Surrogate-model predictions

crystal  space group  case  method  remark  result
α-quartz SiO2  -  nearest-neighbor pair of a Cu_i interstitial and yttrium on the silicon site  estimated HSE06  shallow levels aren't counted  transition level above valence band (+2/+1) 0.36 eV
wurtzite GaN  P63mc  yttrium dopant on a gallium site adjacent to interstitial vanadium  surrogate hybrid DFT (HSE06)  shallow levels aren't counted  (2+/+) double donor level above the valence band 2.09 eV
GaAs  F-43m  Sr migration by the interstitial mechanism, zinc-blende, charge +2  ML-r2SCAN  -  migration barrier 1.45 eV
cubic BN  -  C occupying one B site and a single Nb atom replacing B on neighbouring sites  ML-predicted HSE06  shallow levels aren't counted  CBM-referenced depth of ε(0/-1) 1.24 eV
C  Fd-3m  tellurium migration by the interstitial mechanism, diamond-cubic, charge +1  ML-predicted r2SCAN  -  migration energy 5.99 eV
zircon-type ZrSiO4  -  C on O's site next to Sr on Zr's site  estimated HSE06  -  binding energy (positive if they attract) (C_O(-1) + Sr_Zr(-2) → C_O–Sr_Zr(-3)) -0.85 eV
wurtzite BeO  -  La interstitial with charge +3  ML-predicted HSE06  -  migration barrier 2.32 eV
β-Ga2O3  -  Ti on Ga's site next to interstitial Fe  ML-estimated HSE06  -  association energy for Ti_Ga(0) + Fe_i(0) → Ti_Ga–Fe_i(0) 0.03 eV